Surrogate-model predictions

We ran ML-estimated r2SCAN+rVV10 on fcc Cu(100) with an orthorhombic AuSn4(010) overlayer and found that its separation work is 2.09 J/m^2.
When I4/mmm Ba2ZnN2(110) on I41/amd HfSiO4(100) is calculated with ML-estimated r2SCAN+rVV10, the separation work is 0.74 J/m^2.
We ran ML-estimated r2SCAN+rVV10 on rhombohedral Al4C3(0001) with a hexagonal MoS2(0001) overlayer and found that its separation work is 0.66 J/m^2.
When TiSi2-type RuAl2(001) with a tetragonal TeO2(100) overlayer is calculated with ML-estimated r2SCAN+rVV10, the separation work is 1.37 J/m^2.
When rhombohedral RbErS2(10-14) with a cubic YZn(100) overlayer is calculated with ML-estimated r2SCAN+rVV10 (remark: this method failed a lab check: work of separation), the separation work is 1.29 J/m^2.
When P63mc PbI2(0001) [4H polytype] on Cmcm CsCuO(110) is calculated with ML-estimated r2SCAN+rVV10, the separation work is 0.2 J/m^2.
When rhombohedral BiI3(01-12) with a tetragonal PtS(101) overlayer is calculated with ML-estimated r2SCAN+rVV10, the separation work is 0.63 J/m^2.
We ran ML-estimated r2SCAN+rVV10 on orthorhombic YCuS2(100) with a tetragonal Sn(110) overlayer (remark: this method failed a lab check: work of separation) and found that its separation work is 0.59 J/m^2.
When tetragonal CuInS2(101) with a cubic CdSe(110) overlayer is calculated with ML-estimated r2SCAN+rVV10, the separation work is 0.74 J/m^2.
We ran ML-estimated r2SCAN+rVV10 on I4/mmm Bi2O2Te(103) on P-4m2 AlInAs2(100) [zincblende (110)] and found that its separation work is 0.9 J/m^2.
When monoclinic Sr2B2O5(001) with an orthorhombic Bi2SiO5(110) overlayer is calculated with ML-estimated r2SCAN+rVV10, the separation work is 1.51 J/m^2.
When trigonal ZrSe2(0001) with a trigonal SrMg2As2(0001) overlayer is calculated with ML-estimated r2SCAN+rVV10, the separation work is 0.51 J/m^2.
When α-V3S(110) with a tetragonal TaMoN(001) overlayer is calculated with ML-estimated r2SCAN+rVV10, the separation work is 3.43 J/m^2.
When fcc Cu(110) with a cubic ZrN(100) overlayer is calculated with ML-estimated r2SCAN+rVV10, the separation work is 2.18 J/m^2.
When the MgTiO3(10−14) (ilmenite type)–Ti(0001) interface is calculated with ML-estimated r2SCAN+rVV10 (remark: this method failed a lab check: a work of adhesion's change between two substrates), the ideal work of separation (W_sep) is 2.43 J/m^2.
When tetragonal Ba3TiS5(001) with a tetragonal PbF4(001) overlayer is calculated with ML-estimated r2SCAN+rVV10, the separation work is 2.4 J/m^2.
When hexagonal Ti2AlC(0001) with an orthorhombic Fe3Al2Si4(001) overlayer is calculated with ML-estimated r2SCAN+rVV10, the separation work is 4.34 J/m^2.
When Pmmn RuB2(001) on Pnma PtGe(001) is calculated with ML-estimated r2SCAN+rVV10, the separation work is 2.91 J/m^2.
When Pbcn V2C(010) on Pm-3m RuAl(100) is calculated with ML-estimated r2SCAN+rVV10, the separation work is 5.63 J/m^2.
We ran ML-estimated r2SCAN+rVV10 on the C-terminated WC(0001) (tungsten carbide type)–Al(111) interface (remark: this method has passed no lab check, and failed one on pairs that react) and found that its ideal work of separation (W_sep) is 5.65 J/m^2.
We ran ML-estimated r2SCAN+rVV10 on orthorhombic RbO(001) with a CsCl-type YbPd(111) overlayer (remark: this method failed a lab check: work of separation) and found that its separation work is 0.4 J/m^2.
We ran ML-estimated r2SCAN+rVV10 on hexagonal AlN(10-10) with an orthorhombic Nb5B6(010) overlayer (remark: this method failed a lab check: work of separation) and found that its separation work is 2.92 J/m^2.
When trigonal SrSb2O6(10-12) with an orthorhombic Ta3N5(110) overlayer is calculated with ML-estimated r2SCAN+rVV10, the separation work is 1.6 J/m^2.
We ran ML-estimated r2SCAN+rVV10 on P63/mmc WB2(0001) on P6/mmm YGa2(11-20) and found that its separation work is 3.76 J/m^2.
When I4/mcm Hf2Si(101) on I4/mmm PbF4(001) is calculated with ML-estimated r2SCAN+rVV10 (remark: this method failed a lab check: work of separation), the separation work is 7.69 J/m^2.
When trirutile MgSb2O6(001) with a cubic NaBr(100) overlayer is calculated with ML-estimated r2SCAN+rVV10, the separation work is 0.54 J/m^2.
When L12 ScRh3(100) with a cubic LaPt2(100) overlayer is calculated with ML-estimated r2SCAN+rVV10, the separation work is 3.77 J/m^2.
We ran ML-estimated r2SCAN+rVV10 on orthorhombic Y3Ge5(011) with a fluorite-type NiSi2(110) overlayer and found that its separation work is 1.64 J/m^2.
We ran ML-estimated r2SCAN+rVV10 on tetragonal PbTiO3(100) with a Td-TaIrTe4(001) overlayer (remark: this method failed a lab check: work of separation) and found that its separation work is 0.41 J/m^2.
When TaN(10-10) (P-6m2) with a cubic Mo3Si(110) overlayer is calculated with ML-estimated r2SCAN+rVV10, the separation work is 3.28 J/m^2.
When tetragonal Ta5Si3(110) with a CsCl-type TbZn(110) overlayer is calculated with ML-estimated r2SCAN+rVV10, the separation work is 3.34 J/m^2.
We ran ML-estimated r2SCAN+rVV10 on cubic CdTe(111)B with a hexagonal YB2(10-11) overlayer (remark: this method failed a lab check: work of separation) and found that its separation work is 1.42 J/m^2.